C₄H₁₂Pd₃S₂₀ [R3m] / ML-r2SCAN+rVV10 shifted to the HSE06 gap / static refractive index n(0) 2.49
calcium metasilicate (CaSiO₃) [P1̄] / ML-r2SCAN shifted to the HSE06 gap / static refractive index n(0) 1.63